compound	symmetry	method	formation energy from the elements [eV/atom]
Ir₂Pt₆BeSi₃	P4̄m2	ML-DFT (r2SCAN)	-0.70
Pb₃NiO₄	Pm3̄m	ML-hybrid DFT (HSE06)	-0.89
Th₂AsI₂	R3̄m	ML-r2SCAN+D4	-1.45
SrZnF₄	Cmc2₁	ML-rev-vdW-DF2	-3.23